Machine-learning estimates, not calculations

With surrogate HSE06 hybrid DFT, we obtain for the F–vacancy complex (F_{i}–V_{O}) in β-Ga2O3 (remark: shallow levels aren't counted) a (+/-) charge transition level above the VBM of 3.46 eV.
With ML-estimated HSE06 hybrid DFT, we obtain for the Sr–I complex (Sr_{Hf}–I_{O}) in m-HfO2 (remark: shallow levels aren't counted) a (3+/+) charge transition level above the VBM of 1.2 eV.
Calculations on the Si–As complex (Si_{La}–As_{O}) in hexagonal La2O3 [P-3m1, no. 164] with ML-predicted HSE06 hybrid DFT (remark: shallow levels aren't counted) yield a (6+/4+) charge transition level above the VBM of 1.69 eV.
With ML-HSE06 hybrid DFT, we obtain for the K–F complex (K_{i}–F_{O}) in alpha-quartz SiO2 (remark: shallow levels aren't counted) a (2+/0) charge transition level above the VBM of 3.86 eV.
With ML-HSE06 hybrid DFT, we obtain for the vacancy–P complex (V_{Si}–P_{Si}) in 4H-SiC (remark: shallow levels aren't counted) a (0/-) charge transition level above the VBM of 1.85 eV.
With estimated HSE06 hybrid DFT, we obtain for the Sb–Be complex (Sb_{Zr}–Be_{Zr}) in m-ZrO2 (remark: shallow levels aren't counted) a (-/3-) charge transition level above the VBM of 3.85 eV.
With surrogate HSE06 hybrid DFT, we obtain for Sn on Ga's site next to interstitial O in wurtzite GaN [P63mc] (remark: shallow levels aren't counted) a (+/-) charge transition level above the VBM of 2.06 eV.
With estimated HSE06 hybrid DFT, we obtain for Mn incorporated on the Y sublattice complexed with Be at an interstitial site in C-type Y2O3 (remark: shallow levels aren't counted) a (0/-) charge transition level above the VBM of 4.86 eV.
With ML-HSE06 hybrid DFT, we obtain for Se on O's site next to interstitial O in alpha-Al2O3 [R-3c] (remark: shallow levels aren't counted) a (4+/3+) charge transition level above the VBM of 0.27 eV.